Surrogate-model predictions

diamond cubic Si [Fd$\bar{3}$m], defect pair of a substitutional gallium atom and a substitutional aluminum atom; estimated HSE06 (remark: shallow levels aren't counted); (0/-1) level relative to the valence band maximum: 0.41 eV
m-O$_2$Zr, defect pair of a missing zirconium atom and a lithium dopant on a zirconium site; estimated HSE06; pairing energy for ($\mathrm{Li_{Zr}}$-$\mathrm{v_{Zr}}$)$^{-3}$ from $\mathrm{Li_{Zr}}^{-3}$ + $\mathrm{v_{Zr}}^{0}$ (positive = bound): 0.99 eV
wurtzite AlN, defect pair of an aluminum interstitial and a rhenium dopant on an aluminum site; ML-predicted HSE06 (remark: shallow levels aren't counted); (+2/+1) level's depth below the conduction band minimum: 2.03 eV
β-Ga$_2$O$_3$, defect pair of an yttrium dopant on a gallium site and an arsenic dopant on an oxygen site; surrogate HSE06; pairing energy for ($\mathrm{As_{O}}$-$\mathrm{Y_{Ga}}$)$^{-1}$ from $\mathrm{As_{O}}^{-1}$ + $\mathrm{Y_{Ga}}^{0}$ (positive = bound): -0.3 eV
ZnSe [F-43m], Si migration by the vacancy mechanism, zinc-blende, on Zn's site, paired with a vacancy of Zn, charge 0; ML-HSE06; migration barrier: 2.08 eV
monoclinic HfO2 [P21/c], F on O's site next to La on Hf's site; ML-HSE06 (remark: shallow levels aren't counted); (0/-2) level relative to the valence band maximum: 5.6 eV
wurtzite GaN [P6$_3$mc], defect pair of an yttrium dopant on a gallium site and a cadmium dopant on a gallium site; estimated HSE06 (remark: shallow levels aren't counted); (0/-1) level relative to the valence band maximum: 0.5 eV
4H-CSi, defect pair of an oxygen dopant on a carbon site and a magnesium dopant on a carbon site; ML-estimated HSE06; pairing energy for ($\mathrm{Mg_{C}}$-$\mathrm{O_{C}}$)$^{-2}$ from $\mathrm{Mg_{C}}^{-2}$ + $\mathrm{O_{C}}^{0}$ (positive = bound): 1.45 eV
HfZrO4 [Pc], W on Hf's site next to a vacancy of Hf, an ordered alloy; ML-estimated HSE06 (remark: shallow levels aren't counted); (-4/-5) level relative to the valence band maximum: 5.26 eV
zincite (OZn), defect pair of interstitial beryllium and a bromine dopant on an oxygen site; ML-predicted HSE06; pairing energy for ($\mathrm{Br_{O}}$-$\mathrm{Be_{i}}$)$^{+3}$ from $\mathrm{Br_{O}}^{+1}$ + $\mathrm{Be_{i}}^{+2}$ (positive = bound): -1 eV
CaF2 [Fm-3m], Cd on Ca's site next to Sn on Ca's site; estimated HSE06; pairing energy for E$_F$ at the CBM (positive = bound): -0.5 eV
tetragonal GeO$_2$, defect pair of a silicon dopant on a germanium site and a boron dopant on a germanium site; surrogate HSE06; pairing energy for ($\mathrm{B_{Ge}}$-$\mathrm{Si_{Ge}}$)$^{+1}$ from $\mathrm{B_{Ge}}^{+1}$ + $\mathrm{Si_{Ge}}^{0}$ (positive = bound): 0.31 eV